Estimates for ideal, clean interfaces

{"formula": "3C-Ag(111) on a tetragonal Ga2Te5(121) substrate", "xc": "estimated r²SCAN+rVV10", "remark": "this method failed a lab check: work of separation", "work of separation [J/m²]": 1.05}
{"formula": "Si-terminated V3Si(111) with a Pt(001) overlayer", "xc": "estimated r²SCAN+rVV10", "remark": "this method has passed no lab check, and failed one on pairs that react", "work of separation [J/m²]": 5.34}
{"formula": "TiSi2(111) [Fddd] on an orthorhombic PbBr2(100) substrate", "xc": "estimated r²SCAN+rVV10", "remark": "this method failed a lab check: work of separation", "work of separation [J/m²]": 0.35}
{"formula": "orthorhombic SrSi6N8(010) on a rhombohedral CaCO3(10-14) substrate", "xc": "estimated r²SCAN+rVV10", "work of separation [J/m²]": 1.59}